Surrogate-model predictions

Task: estimate the ML-predicted HSE06 result for Fe on In's site next to Sn on In's site in bixbyite In2O3 (space group Ia-3).
Answer: binding energy (positive if they attract) (Fermi level at the conduction band's bottom) 0.36 eV

Q: What does surrogate r²SCAN give for P interstitial migration in tetragonal SrTiO$_{3}$ (charge state -1)?
A: The migration barrier is 1.23 eV.

Task: estimate the estimated HSE06 result for Mo on Zn's site next to S on O's site in wurtzite ZnO (space group P63mc).
Answer: binding energy (positive if they attract) (Mo_Zn(+1) + S_O(0) → Mo_Zn–S_O(+1)) 0.09 eV

Q: What does ML-predicted HSE06 give for a Sr–Cl defect pair (Sr$_{Al}$–Cl$_{i}$) in θ-Al$_{2}$O$_{3}$ (space group #12)?
A: The binding energy (positive if they attract) (Sr_Al(-1) + Cl_i(0) → Sr_Al–Cl_i(-1)) is 0.63 eV.

Task: estimate the ML-HSE06 result for K on Hf's site next to Nb on Hf's site in monoclinic HfO2 (space group P21/c).
Answer: binding energy (positive if they attract) (K_Hf(0) + Nb_Hf(+1) → K_Hf–Nb_Hf(+1)) 0.36 eV

Task: estimate the ML-estimated HSE06 result for a Ge–Co defect pair (Ge$_{Si}$–Co$_{i}$) in 4H-SiC (remark: shallow levels aren't counted).
Answer: transition level above valence band (+1/0) 2.47 eV

Task: estimate the surrogate HSE06 result for a Cl–Co defect pair (Cl$_{i}$–Co$_{i}$) in Si-I (remark: shallow levels aren't counted).
Answer: transition level above valence band (+2/+1) 0.57 eV

Task: estimate the surrogate r²SCAN result for B migration by the vacancy mechanism in Cu (space group Fm-3m) (fcc, on Cu's site, paired with a vacancy of Cu).
Answer: migration barrier 0.91 eV

Task: estimate the ML-estimated HSE06 result for a Cl–F defect pair (Cl$_{O}$–F$_{O}$) in rock-salt MgO.
Answer: binding energy (positive if they attract) (between neutral defects) 0.47 eV

Q: What does surrogate HSE06 give for a Cu–Te defect pair (Cu$_{Ti}$–Te$_{O}$) in rutile (TiO$_{2}$) (remark: shallow levels aren't counted)?
A: The transition level above valence band (-1/-2) is 1.76 eV.

Q: What does estimated HSE06 give for a Na–F defect pair (Na$_{Si}$–F$_{i}$) in alpha-quartz SiO$_{2}$ (space group #154)?
A: The binding energy (positive if they attract) (Na_Si(0) + F_i(0) → Na_Si–F_i(0)) is 2.49 eV.

Q: What does ML-predicted HSE06 give for W on Zr's site next to interstitial Li in monoclinic ZrO2 (space group P21/c)?
A: The binding energy (positive if they attract) (W_Zr(+1) + Li_i(+1) → W_Zr–Li_i(+2)) is 0 eV.

Task: estimate the ML-HSE06 result for a Be–Zr defect pair (Be$_{Ce}$–Zr$_{Ce}$) in ceria (CeO$_{2}$) (space group #225).
Answer: binding energy (positive if they attract) (Be_Ce(-2) + Zr_Ce(0) → Be_Ce–Zr_Ce(-2)) 0.31 eV

Task: estimate the surrogate HSE06 result for a N–F defect pair (N$_{O}$–F$_{i}$) in rutile SnO$_{2}$.
Answer: binding energy (positive if they attract) (Fermi level at the conduction band's bottom) -0.25 eV

Q: What does ML-r²SCAN give for O interstitial migration in wurtzite AlN (charge state +2)?
A: The migration barrier is 2.21 eV.

Q: What does ML-predicted HSE06 give for Ni interstitial migration in zinc-blende InP (charge state +2)?
A: The migration barrier is 0.89 eV.